Machine-learning estimates for materials that may not exist (not first-principles results)

We ran ML-r²SCAN+rVV10 with HSE06 band edges on ML SnSe/graphite (remark: this method failed a lab check) and found that its n-type barrier height is 1.34 eV. When ML PtTe2/Rh(110) is calculated with ML-r²SCAN+rVV10 with HSE06 band edges (remark: this method failed a lab check), the n-type barrier height is 1.03 eV. When monolayer h-BN on In(101) is calculated with ML-r²SCAN+rVV10 with HSE06 band edges (remark: this method failed a lab check), the n-type barrier height is 2.52 eV. When ML MoSi2N4/ZrSiS is calculated with ML-r²SCAN+rVV10 with HSE06 band edges (remark: this method failed a lab check), the n-type barrier height is 1.26 eV. When ML BiOI/ZrC(100) is calculated with ML-r²SCAN+rVV10 with HSE06 band edges (remark: this method failed a lab check), the n-type barrier height is -0.48 eV. We ran ML-r²SCAN+rVV10 with HSE06 band edges on monolayer ZrNCl on PdTe2 (remark: this method failed a lab check) and found that its n-type barrier height is 0.28 eV. We ran ML-r²SCAN+rVV10 with HSE06 band edges on ML Bi2Te3/TaN(110) (remark: this method failed a lab check) and found that its n-type barrier height is -0.68 eV. We ran ML-r²SCAN+rVV10 with HSE06 band edges on monolayer ZrS2 on RuO2(110) (remark: this method failed a lab check) and found that its n-type barrier height is 0.60 eV. We ran ML-r²SCAN+rVV10 with HSE06 band edges on ML WS2/Ir(110) (remark: this method failed a lab check) and found that its n-type barrier height is 0.94 eV. We ran ML-r²SCAN+rVV10 with HSE06 band edges on ML WS2/As(01-12) (remark: this method failed a lab check) and found that its n-type barrier height is 0.65 eV. When monolayer GaS on Ta(110) is calculated with ML-r²SCAN+rVV10 with HSE06 band edges (remark: this method failed a lab check), the n-type barrier height is 1.61 eV. When ML MoTe2/TaS2 is calculated with ML-r²SCAN+rVV10 with HSE06 band edges (remark: this method failed a lab check), the n-type barrier height is 1.43 eV.